orthorhombic Bi₂OSe₂ [Ibam]; ML-r²SCAN; electronic permittivity: 13.5